Learned estimates of DFT results for known or invented materials.

With ML-r²SCAN with hybrid band edges, we obtain for amorphous Ge0.5Si0.5O1.22Sb0.52 on 4H-SiC (remark: a learned potential made the glass; this method failed a lab check) a CBO (Ge0.5Si0.5O1.22Sb0.52 relative to 4H-SiC) of 0.69 eV. Calculations on amorphous ScO1.09N0.27 on ML WSe2 with ML-r²SCAN with hybrid band edges (remark: a learned potential made the glass; this method failed a lab check) yield a CBO (Sc1O1.09N0.27 relative to WSe2) of 1.93 eV. Calculations on amorphous Y0.7Nb0.3O1.8 on InP with ML-r²SCAN with hybrid band edges (remark: a learned potential made the glass; this method failed a lab check) yield a CBO (Y0.7Nb0.3O1.8 relative to InP) of 2.03 eV. Calculations on amorphous Al0.9Ge0.1O1.45 on GaN with ML-r²SCAN with hybrid band edges (remark: a learned potential made the glass; this method failed a lab check) yield a CBO (Al0.9Ge0.1O1.45 relative to GaN) of 2.32 eV. Calculations on amorphous Nb0.8Ti0.2O2.06N0.23 on ML MoS2 with ML-r²SCAN with hybrid band edges (remark: a learned potential made the glass; this method failed a lab check) yield a CBO (Nb0.8Ti0.2O2.06N0.23 relative to MoS2) of 0.29 eV. With ML-r²SCAN with hybrid band edges, we obtain for amorphous La0.5B0.5O0.33N0.78 on GaN (remark: a learned potential made the glass; this method failed a lab check) a CBO (La0.5B0.5O0.33N0.78 relative to GaN) of 1.18 eV. With ML-r²SCAN with hybrid band edges, we obtain for amorphous Mg0.7Hf0.3O0.95N0.24 on InAlAs2 (remark: a learned potential made the glass; this method failed a lab check) a CBO (Mg0.7Hf0.3O0.95N0.24 relative to InAlAs2) of 1.42 eV. Calculations on amorphous Si0.7Al0.3O1.85 on Si with ML-r²SCAN with hybrid band edges (remark: a learned potential made the glass; this method failed a lab check) yield a CBO (Si0.7Al0.3O1.85 relative to Si) of 2.65 eV.